{"formula": "ML molybdenum ditelluride–Hf₀.₈Ti₀.₂O₁.₇₁N₀.₁₉ interface", "xc": "ML-r²SCAN with hybrid band edges", "remark": "a learned potential made the glass; this method failed a lab check", "conduction band offset (CBO, Hf₀.₈Ti₀.₂O₁.₇₁N₀.₁₉ relative to MoTe₂) [eV]": 1.1}